Machine-learning estimates for known or invented materials (not simulated directly):

ML-DFT (r2SCAN) run on melt-quenched amorphous Ga26Se46Te28 (remark: a learned potential made the glass) finished: ε(0) = 17.0